Surrogate-model predictions

Within ML-estimated r²SCAN+rVV10, the trigonal Te(10-10)/cubic HfO2(110) interface is found to have a work of separation of 0.47 J/m². Within ML-estimated r²SCAN+rVV10, the β-BaB2O4(11-20)/rhombohedral Cs2O(0001) interface is found to have a work of separation of 0.33 J/m². Cd(0001)/Hf-terminated SrHfO3(010) (orthorhombic perovskite structure) was studied in ML-estimated r²SCAN+rVV10 (remark: this method failed a lab check: a work of adhesion's change between two substrates), where its work of separation equals 0.68 J/m². the cubic Ir(111)/orthorhombic ZnAs(100) interface was studied in ML-estimated r²SCAN+rVV10 (remark: this method failed a lab check: work of separation), where its work of separation equals 2.72 J/m².